Machine-learning estimates, not calculations

Crystal; Symmetry; System; Method; Migration barrier [eV]
zircon-type ZrSiO4; -; migration of the Re interstitial, neutral; ML-predicted hybrid DFT (HSE06); 1.22
rutile TiO2; -; migration of the W interstitial, +2 charge state; ML-estimated DFT (r2SCAN); 1.77
zinc oxide (ZnO); -; migration of the Fe interstitial, +2 charge state; ML-DFT (r2SCAN); 0.95
gallium antimonide (GaSb); -; vacancy-assisted diffusion of substitutional Sn on Ga sites, neutral; ML-hybrid DFT (HSE06); 1.74
wurtzite BeO; -; vacancy-assisted diffusion of substitutional P on O sites, +1 charge state; ML-predicted hybrid DFT (HSE06); 2.98
indium phosphide (InP); -; migration of the Al interstitial, +1 charge state; ML-DFT (r2SCAN); 1.22
La2O3; P-3m1; Y migration by the interstitial mechanism, hexagonal, charge +3; ML-predicted DFT (r2SCAN); 1.6
rhombohedral LaAlO3; -; migration of the Be interstitial, +2 charge state; ML-predicted DFT (r2SCAN); 1.31
α-quartz GeO2; -; migration of the S interstitial, -2 charge state; ML-estimated DFT (r2SCAN); 0.53
Au; Fm-3m; Mg migration by the vacancy mechanism, fcc, on Au's site, paired with a vacancy of Au; ML-predicted DFT (r2SCAN); 0.77
diamond-cubic C; -; migration of the Zr interstitial, +2 charge state; ML-estimated DFT (r2SCAN); 2.91
fluorite-type NiSi2; -; vacancy-assisted diffusion of substitutional Mo on Si sites; estimated DFT (r2SCAN); 1.84